Estimated by a model fitted to DFT

surrogate r²SCAN+rVV10 predicts that Bi4Ge3O12(100) (I-43d) deposited on ZnAs(100) (Pbca) has a work of separation of 0.9 J/m².
surrogate r²SCAN+rVV10 gives Ir(111) on TaSi2(0001) (C40 structure) (remark: this method has passed no lab check, and failed one on pairs that react) a work of separation of 5 J/m².
surrogate r²SCAN+rVV10 predicts that IrO2(110) (P42/mnm) deposited on NbSe2(0001) (P63/mmc) has a work of separation of 0.5 J/m².
surrogate r²SCAN+rVV10 gives Pm-3m TiRu(111) on Fm-3m Ca(100) a work of separation of 2.8 J/m².
surrogate r²SCAN+rVV10 predicts that V5Si3(101) (I4/mcm) deposited on LaRh2(111) (Fd-3m) has a work of separation of 3.6 J/m².
surrogate r²SCAN+rVV10 gives Tl(0001) on a Ti-terminated Ti3SiC2(0001) substrate (remark: this method has passed no lab check, and failed one on pairs that react) a work of separation of 2.4 J/m².
surrogate r²SCAN+rVV10 gives YSi2(10-11) (P6/mmm) deposited on MoN(10-11) (P63mc) a work of separation of 2.8 J/m².
surrogate r²SCAN+rVV10 predicts that YSe(100) (Fm-3m) deposited on AlF3(11-20) (R-3c) (remark: this method failed a lab check: work of separation) has a work of separation of 0.8 J/m².
surrogate r²SCAN+rVV10 predicts that RbYS2(11-20) (R-3m) deposited on TeO2(100) (P41212) has a work of separation of 0.9 J/m².
surrogate r²SCAN+rVV10 predicts that V2Se9(110) (C2/c) deposited on AgAlO2(10-10) (P63/mmc) has a work of separation of 0.4 J/m².
surrogate r²SCAN+rVV10 predicts that Co2B(110) (I4/mcm) deposited on Ni3Se2(10-11) (R32) has a work of separation of 2.6 J/m².
surrogate r²SCAN+rVV10 gives ScPt(110) (Pm-3m) deposited on Ta2O5(100) (C2/c) (remark: this method failed a lab check: work of separation) a work of separation of 2 J/m².
surrogate r²SCAN+rVV10 gives Bi2Ru2O7(111) (Fd-3m) deposited on RbHoS2(0001) (R-3m) (remark: this method failed a lab check: work of separation) a work of separation of 0.4 J/m².
surrogate r²SCAN+rVV10 gives YSi2(001) (I41/amd) deposited on TiSb2(110) (I4/mcm) a work of separation of 1.9 J/m².
surrogate r²SCAN+rVV10 gives Sr3SiO(010) (Pnma) deposited on BiVO4(010) (Pbcn) a work of separation of 1.3 J/m².
surrogate r²SCAN+rVV10 predicts that LaNbO4(010) (C2/c) deposited on Ar(111) (Fm-3m) has a work of separation of 0.1 J/m².
surrogate r²SCAN+rVV10 predicts that TiGa3(112) (I4/mmm) deposited on TaGe2(10-11) (P6222) has a work of separation of 2.4 J/m².
surrogate r²SCAN+rVV10 predicts that Au(100) (Fm-3m) deposited on Ta6S(001) (C2/c) has a work of separation of 4.3 J/m².
surrogate r²SCAN+rVV10 gives PtGe2(110) (Pnnm) deposited on MgO(100) (Fm-3m) (remark: this method failed a lab check: work of separation) a work of separation of 0.5 J/m².
surrogate r²SCAN+rVV10 predicts that Ir(001) on a ZrSi(210) substrate (remark: this method has passed no lab check, and failed one on pairs that react) has a work of separation of 5.1 J/m².
surrogate r²SCAN+rVV10 predicts that HfO2(111) (Fm-3m) deposited on LiRhO2(10-14) (R-3m) has a work of separation of 1.5 J/m².
surrogate r²SCAN+rVV10 predicts that Ru5Si3(010) (Pbam) deposited on SrTiO3(100) (Pm-3m) (remark: this method failed a lab check: work of separation) has a work of separation of 1.8 J/m².
surrogate r²SCAN+rVV10 gives TaAs(101) (I41md) deposited on MoTe2(001) (P21/m) a work of separation of 0.8 J/m².
surrogate r²SCAN+rVV10 predicts that Pt6Si5(001) (P21/m) deposited on W(110) (Im-3m) has a work of separation of 4.6 J/m².
surrogate r²SCAN+rVV10 predicts that Im-3m W(100) on I213 Hg3S2Cl2(100) (remark: this method failed a lab check: work of separation) has a work of separation of 3.4 J/m².
surrogate r²SCAN+rVV10 predicts that IrO2(110) (P42/mnm) deposited on Nd(0001) (P63/mmc) has a work of separation of 5.2 J/m².
surrogate r²SCAN+rVV10 gives Mo2N(001) (I41/amd) deposited on BaSe3(100) (P-421m) (remark: this method failed a lab check: work of separation) a work of separation of 2.4 J/m².
surrogate r²SCAN+rVV10 gives MgIn2S4(100) (Fd-3m) deposited on K3AuO(100) (Pm-3m) a work of separation of 0.8 J/m².
surrogate r²SCAN+rVV10 predicts that Pm-3m ThRh3(110) on Pca21 HfO2(110) (remark: this method failed a lab check: work of separation) has a work of separation of 2.1 J/m².
surrogate r²SCAN+rVV10 gives Cu2O(111) (Pn-3m) deposited on GeSe(100) (Pnma) a work of separation of 0.8 J/m².
surrogate r²SCAN+rVV10 gives BaNbO3(100) (Pm-3m) deposited on TaB2(10-12) (P6/mmm) a work of separation of 2.8 J/m².
surrogate r²SCAN+rVV10 predicts that YB12(111) (Fm-3m) deposited on IrGe4(0001) (P3121) has a work of separation of 3 J/m².